GaN(110) (F-43m) on top of ScAlN2(010) (Pmc2_1) [wurtzite (10-10)] by ML-r²SCAN+rVV10 with HSE06 band edges -> VBO (GaN relative to ScAlN2) 0.2 eV
AgScO2(0001) (R-3m) on top of BiGaO3(001) (Pcca) by ML-r²SCAN+rVV10 with HSE06 band edges -> VBO (AgScO2 relative to BiGaO3) 1.4 eV
Ca4As2O(001) (I4/mmm) on top of RbN3(112) (I4/mcm) by ML-r²SCAN+rVV10 with HSE06 band edges -> VBO (Ca4As2O relative to RbN3) 3.2 eV
AgIn5Se8(001) (P-42m) on top of Ga2Se3(010) (Cc), lattice match 2 by ML-r²SCAN+rVV10 with HSE06 band edges -> VBO (AgIn5Se8 relative to Ga2Se3) -0.3 eV
Pd3P2S8(0001) (P-3m1) on top of MgBr2(0001) (P-3m1) by ML-r²SCAN+rVV10 with HSE06 band edges -> VBO (Pd3P2S8 relative to MgBr2) 0.8 eV
CaNb2O6(010) (Pbcn) on top of RbCl(100) (Fm-3m) by ML-r²SCAN+rVV10 with HSE06 band edges -> VBO (CaNb2O6 relative to RbCl) 0.0 eV
Pm-3m ScF3(110) on Pm-3m BaSnO3(100) by ML-r²SCAN+rVV10 with HSE06 band edges -> VBO (ScF3 relative to BaSnO3) -3.1 eV
P-4m2 InGaAs2(112) [zincblende (110)] on P-3m1 La2O3(0001) by ML-r²SCAN+rVV10 with HSE06 band edges -> VBO (InGaAs2 relative to La2O3) 2.6 eV
Sr3BiN(110) (Pm-3m) on top of BAs(110) (F-43m) by ML-r²SCAN+rVV10 with HSE06 band edges -> VBO (Sr3BiN relative to BAs) 0.9 eV
BeSe(110) (F-43m) on top of CrN(100) (Fm-3m) by ML-r²SCAN+rVV10 with HSE06 band edges -> VBO (BeSe relative to CrN) -0.9 eV
InBr(010) (Cmcm) on top of LaOF(101) (P4/nmm) by ML-r²SCAN+rVV10 with HSE06 band edges -> VBO (InBr relative to LaOF) 2.7 eV
Te3SeO8(001) (P-1) on top of BaZnF4(010) (Cmc2_1) by ML-r²SCAN+rVV10 with HSE06 band edges -> VBO (Te3SeO8 relative to BaZnF4) 2.1 eV
Pa-3 PtAs2(110) on Fm-3m PbS(110) by ML-r²SCAN+rVV10 with HSE06 band edges -> VBO (PtAs2 relative to PbS) 0.0 eV
CaS(100) (Fm-3m) on top of RbErS2(10-14) (R-3m), lattice match 2 by ML-r²SCAN+rVV10 with HSE06 band edges (remark: 4f levels left out) -> VBO (CaS relative to RbErS2) -0.1 eV
Fm-3m PbS(100) on I41/amd Mg2NF(001) by ML-r²SCAN+rVV10 with HSE06 band edges -> VBO (PbS relative to Mg2NF) 1.1 eV
Ho2O3(110) (Ia-3) on top of AgLaOS(001) (P4/nmm), lattice match 3 by ML-r²SCAN+rVV10 with HSE06 band edges (remark: 4f levels left out) -> VBO (Ho2O3 relative to AgLaOS) -1.8 eV
ScTaO4(110) (P2/c) on top of Ga2Se3(010) (Cc) by ML-r²SCAN+rVV10 with HSE06 band edges -> VBO (ScTaO4 relative to Ga2Se3) -3.0 eV
ZnF2(101) (P4_2/mnm) on top of ZnSnAs2(110) (I-42d), lattice match 4 by ML-r²SCAN+rVV10 with HSE06 band edges -> VBO (ZnF2 relative to ZnSnAs2) -4.3 eV
BaTe3(100) (P-42_1m) on top of Cu2O(110) (Pn-3m) by ML-r²SCAN+rVV10 with HSE06 band edges -> VBO (BaTe3 relative to Cu2O) -0.2 eV
P41212 TeO2(101) on P21/c TaON(11-1) by ML-r²SCAN+rVV10 with HSE06 band edges -> VBO (TeO2 relative to TaON) -0.5 eV
Fm-3m Li2Te(110) on R-3 ZnTiO3(0001) by ML-r²SCAN+rVV10 with HSE06 band edges -> VBO (Li2Te relative to ZnTiO3) 2.6 eV
Cmce BaSiN2(010) on F-43m GaP(111)B, fit 2 by ML-r²SCAN+rVV10 with HSE06 band edges -> VBO (BaSiN2 relative to GaP) -0.4 eV
P-4m2 InGaAs2(112) [zincblende (110)] on P3121 GeO2(10-11) by ML-r²SCAN+rVV10 with HSE06 band edges -> VBO (InGaAs2 relative to GeO2) 3.7 eV
ZnF2(110) (P4_2/mnm) on top of BP(110) (F-43m) by ML-r²SCAN+rVV10 with HSE06 band edges -> VBO (ZnF2 relative to BP) -4.2 eV
BaMoO4(101) (I4_1/a) on top of ZnTe(110) (F-43m) by ML-r²SCAN+rVV10 with HSE06 band edges -> VBO (BaMoO4 relative to ZnTe) -2.8 eV
BaPdS2(110) (Cmcm) on top of Ba2NF(10-14) (R-3m) by ML-r²SCAN+rVV10 with HSE06 band edges -> VBO (BaPdS2 relative to Ba2NF) -0.5 eV
NbO2(100) (I4_1/a) on top of MoS2(0001) (P6_3/mmc) by ML-r²SCAN+rVV10 with HSE06 band edges -> VBO (NbO2 relative to MoS2) 0.1 eV
Fd-3m Ge(110) on Fmmm Cs2P3(111), fit 3 by ML-r²SCAN+rVV10 with HSE06 band edges -> VBO (Ge relative to Cs2P3) 0.4 eV
R-3c RhF3(10-14) on C2/m Ga2O3(100), fit 2 by ML-r²SCAN+rVV10 with HSE06 band edges -> VBO (RhF3 relative to Ga2O3) 0.9 eV
CaSnF6(01-12) (R-3) on top of RbCaF3(100) (Pm-3m) by ML-r²SCAN+rVV10 with HSE06 band edges -> VBO (CaSnF6 relative to RbCaF3) -1.4 eV
KCl(100) (Fm-3m) on top of AlGa3N4(010) (Cm) [wurtzite (11-20)] by ML-r²SCAN+rVV10 with HSE06 band edges -> VBO (KCl relative to AlGa3N4) -2.5 eV
PtS2(0001) (P-3m1) on top of BaF2(110) (Fm-3m), lattice match 2 by ML-r²SCAN+rVV10 with HSE06 band edges -> VBO (PtS2 relative to BaF2) 2.6 eV